monoclinic BaAl4Se7 (No. 12) by ML-r2SCAN meta-GGA => estimated energy band gap 2.63 eV
tetragonal V10AgAuC8 (No. 129) by ML-r2SCAN meta-GGA => estimated energy band gap 0.00 eV
rhombohedral FrF3 (No. 167) by ML-r2SCAN meta-GGA => estimated energy band gap 2.83 eV
tetragonal Sc2SiS (No. 141) by ML-r2SCAN+rVV10 => estimated energy band gap 0.00 eV
monoclinic NaIrO2 (No. 10) by ML-r2SCAN meta-GGA => estimated energy band gap 1.63 eV
orthorhombic CuIn8BMn6O24 (No. 38) by ML-r2SCANh => estimated energy band gap 1.49 eV
orthorhombic CaHoSi2 (No. 38) by ML-r2SCAN+rVV10 (remark: 4f levels left out) => estimated energy band gap 0.00 eV
cubic Mo(N3)3 (No. 221) by ML-r2SCAN meta-GGA => estimated energy band gap 0.05 eV
orthorhombic As(SO4)F3 (No. 60) by ML-r2SCAN+rVV10 => estimated energy band gap 4.45 eV
orthorhombic SrNiTeS (No. 63) by ML-r2SCAN meta-GGA => estimated energy band gap 0.00 eV
monoclinic IrPd3Ge4 (No. 6) by ML-r2SCAN meta-GGA => estimated energy band gap 0.00 eV
Ca6Cd2Sn3PtO16 (Aem2) by ML-r2SCAN meta-GGA => estimated energy band gap 2.28 eV